Estimated by a model fitted to DFT

{"formula": "monoclinic HfO2", "sg": "P21/c", "case": "C on Hf's site next to Nb on Hf's site", "xc": "ML-predicted HSE06", "remark": "shallow levels aren't counted", "transition level above valence band (+4/+3) [eV]": 0.07}